# Predictions of a model fitted to DFT for materials that may not exist

| crystal | symmetry | system | theory | result |
|---|---|---|---|---|
| Cl1 Os3 S3 | R-3 | neutral osmium vacancy (V_Os), Os-rich growth conditions | ML-r2SCAN+rVV10 | formation enthalpy 1.1 eV |
| MgSiAs2 (magnesium silicon arsenide) | I-42d | - | ML-r2SCAN | static dielectric constant ε_0 11 |